glassy Ge–Te–S (55 at.% Ge, 25 at.% Te and 20 at.% S) | ML-r²SCAN (remark: a learned potential made the glass) | ε$_s$: 26.3
glassy SiTiGaO$_x$ (Si:Ti:Ga = 66:26:8) | ML-r²SCAN (remark: a learned potential made the glass) | ε$_s$: 6.18
glassy Hf-Y-O-N (cation ratio Hf:Y = 92:8, N/(N+O) = 0.22) | ML-r²SCAN (remark: a learned potential made the glass) | ε$_s$: 21.8
glassy Si-B-O-N (cation ratio Si:B = 95:5, N/(N+O) = 0.33) | ML-r²SCAN (remark: a learned potential made the glass) | ε$_s$: 5.12
glassy zirconium aluminum titanium oxide (Al/(Zr+Al+Ti) = 0.19, Ti/(Zr+Al+Ti) = 0.05) | ML-r²SCAN (remark: a learned potential made the glass) | ε$_s$: 21.2
a-Ta-Al-Hf-Si-O (cation ratio Ta:Al:Hf:Si = 61:29:5:5) | ML-r²SCAN (remark: a learned potential made the glass) | ε$_s$: 13.4
glassy bismuth niobium oxide (Nb/(Bi+Nb) = 0.21) | ML-r²SCAN (remark: a learned potential made the glass) | ε$_s$: 29.1
glassy Ga–Ge–Se (32 at.% Ga, 25 at.% Ge and 43 at.% Se) | ML-r²SCAN (remark: a learned potential made the glass) | ε$_s$: 15.5
amorphous Al64Mg26Ti6Hf4 oxide | ML-r²SCAN (remark: a learned potential made the glass) | ε$_s$: 10.0
glassy Si–As–Te (40 at.% Si, 37 at.% As and 23 at.% Te) | ML-r²SCAN (remark: a learned potential made the glass) | ε$_s$: 13.3
glassy Ta–Se (18 at.% Ta and 82 at.% Se) | ML-r²SCAN (remark: a learned potential made the glass) | ε$_s$: 12.3
glassy Hf-Te-B-Ca-O-N (cation ratio Hf:Te:B:Ca = 48:24:21:7, N/(N+O) = 0.5) | ML-r²SCAN (remark: a learned potential made the glass) | ε$_s$: 19.2
glassy ZnSnPbInO$_x$ (Zn:Sn:Pb:In = 41:34:18:7) | ML-r²SCAN (remark: a learned potential made the glass) | ε$_s$: 16.4
glassy La-Si-O-N (cation ratio La:Si = 88:12, N/(N+O) = 0.32) | ML-r²SCAN (remark: a learned potential made the glass) | ε$_s$: 27.2
glassy TaAlLuO$_x$ (Ta:Al:Lu = 67:20:13) | ML-r²SCAN (remark: a learned potential made the glass) | ε$_s$: 15.1
amorphous Si44P40Zr16 oxide | ML-r²SCAN (remark: a learned potential made the glass) | ε$_s$: 5.59
melt-quenched amorphous Fe–Ti–Ga–C (53 at.% Fe, 21 at.% Ti, 13 at.% Ga and 13 at.% C, mass density 2.296 g cm⁻³) | ML-r²SCAN (remark: a learned potential made the glass) | ε$_s$: 15.4
amorphous Ge42Sb10Se48 | ML-r²SCAN (remark: a learned potential made the glass) | ε$_s$: 21.7
glassy AlTaO$_x$ (Al:Ta = 67:33) | ML-r²SCAN (remark: a learned potential made the glass) | ε$_s$: 11.4
amorphous P68Al32 oxynitride with 28% N | ML-r²SCAN (remark: a learned potential made the glass) | ε$_s$: 5.88
glassy In–Si–Sb (17 at.% In, 48 at.% Si and 35 at.% Sb) | ML-r²SCAN (remark: a learned potential made the glass) | ε$_s$: 23.5
glassy Hf-Sc-Al-O-N (cation ratio Hf:Sc:Al = 64:30:6, N/(N+O) = 0.5) | ML-r²SCAN (remark: a learned potential made the glass) | ε$_s$: 23.7
amorphous Nb55Ta30Zr15 oxide | ML-r²SCAN (remark: a learned potential made the glass) | ε$_s$: 21.5
glassy SiTeAlO$_x$ (Si:Te:Al = 41:38:21) | ML-r²SCAN (remark: a learned potential made the glass) | ε$_s$: 8.4